Approximate values from a learned model (not simulated directly):

AgCuZnGeTe4 (I-4) / ML-r²SCAN (remark: without LO-TO splitting) / highest-frequency Γ mode without LO–TO splitting: 215 cm-1
Zn₂Sn₂SbP₃ (C2, No. 5) / ML-r²SCAN+rVV10 (remark: without LO-TO splitting) / highest-frequency Γ mode without LO–TO splitting: 340 cm-1
V2Cu2AgPO12 (Cc) / ML-r²SCAN+U (remark: without LO-TO splitting) / highest-frequency Γ mode without LO–TO splitting: 1068 cm-1
Sc₂O₂S (P6₃/mmc, No. 194) / ML-r²SCAN (remark: without LO-TO splitting) / highest-frequency Γ mode without LO–TO splitting: 595 cm-1
SrNd₂ZrN₄ (Fmm2, No. 42) / ML-r²SCAN (remark: without LO-TO splitting) / highest-frequency Γ mode without LO–TO splitting: 606 cm-1
ScBi₂ (Pnma, No. 62) / ML-r²SCAN (remark: without LO-TO splitting) / highest-frequency Γ mode without LO–TO splitting: 188 cm-1
TmMn2O5 (Pbam) / ML-r²SCAN+U (remark: without LO-TO splitting) / highest-frequency Γ mode without LO–TO splitting: 731 cm-1
Y4RhSe2S (P2/m) / ML-r²SCAN (remark: without LO-TO splitting) / highest-frequency Γ mode without LO–TO splitting: 250 cm-1
Na₃Sr₃AlAs₄ (P6₃mc, No. 186) / ML-r²SCAN+rVV10 (remark: without LO-TO splitting) / highest-frequency Γ mode without LO–TO splitting: 337 cm-1
La14Nd2SnSb7O40 (P-4) / ML-HSE (remark: without LO-TO splitting) / highest-frequency Γ mode without LO–TO splitting: 694 cm-1
Na₂PbO₂ (Pbcn, No. 60) / ML-r²SCAN (remark: without LO-TO splitting) / highest-frequency Γ mode without LO–TO splitting: 546 cm-1
ZnCu2Ni6Ir3O15 (P31m) / ML-r²SCAN+U+rVV10 (remark: without LO-TO splitting) / highest-frequency Γ mode without LO–TO splitting: 670 cm-1